Li2TiN2 [Pmma], Ti vacancy by ML-r²SCAN with HSE06 band edges (remark: further charges may be stable) => E(0/-1) - E_VBM 1.9 eV
Cd0.8125Zn0.1875S/Ge heterojunction grown on InP0.875Sb0.125(001) by ML-HSE06+SOC (remark: this method failed a lab check) => ΔEv (Zn0.1875Cd0.8125S relative to Ge) -1.9 eV